Machine-learning estimates for possibly hypothetical materials (not first-principles results)

LiTh2Si4Ni4 (Cm) was studied in ML-r2SCAN, where its shear elastic modulus equals 69 GPa. Within ML-r2SCAN+rVV10, monolayer GeS on NbSe2 is found to have a Wad (unrelaxed) of 0.34 J/m^2. Ta0.62Al0.25Hf0.13O2.185 glass was studied in ML-r2SCAN+rVV10 (remark: a learned potential made the glass), where its modulus of elasticity equals 104 GPa. ordered Sn0.025Ge0.625Si0.35 (P-4) was studied in ML-r2SCAN, where its estimated bandgap equals 0.66 eV. Within ML-r2SCAN, Si0.58B0.24H0.18 glass (density 2.139 g/cm³) (remark: a learned potential made the glass) is found to have a dielectric constant κ (static) of 16.4. Within ML-r2SCAN+rVV10, Li3Sb (110) grown on AgCd2GaS4 (100) (remark: this method failed a lab check) is found to have an ideal work of separation of 1.00 J/m^2. The Sr–Ge antisite pair in Ge2 Sr2 Y1 (I4/mmm) (charge: 0) was studied in ML-r2SCAN, where its swap energy ΔE_swap for two nearby atoms equals 3.26 eV. F18 Ge3 Si1 Ti2 (P-1) was studied in ML-HSE06, where its estimated bandgap equals 4.94 eV. O4 Rb1 Re1 (F-43m) was studied in ML-PBE0, where its high-frequency dielectric constant equals 2.04. Ta0.71Al0.15Zr0.09Si0.05O2.28 glass was studied in ML-r2SCAN with HSE06's shift (remark: a learned potential made the glass; this method failed a lab check), where its estimated Tauc optical gap equals 4.78 eV. Within ML-r2SCAN, Ag1 Ga8 La3 (R3m) is found to have an unscreened plasma frequency of 3.23 eV. amorphous Al55La36Si9 oxide was studied in ML-r2SCAN (remark: a learned potential made the glass), where its estimated band gap including tail states equals 4.20 eV. Within ML-r2SCAN, quasi-harmonic to first order, LaPuO5 (C2/c) is found to have an αV/3 at room temperature (r2SCAN) of 4.5 10⁻⁶/K. Within ML-r2SCAN+rVV10 and HSE06, Au2 Ba1 Ge1 Se4 (C2221) is found to have an εs of 12.1. Mg0.32Al0.29Sr0.29Te0.1O1.245 glass was studied in ML-r2SCAN (remark: a learned potential made the glass), where its estimated band gap including tail states equals 3.41 eV. Within ML-HSE06, Si at the P position in Ce1 P2 Tl1 (I-42d) (remark: further charges may be stable) is found to have a (+1/0) defect level above the top of the valence band of 0.23 eV.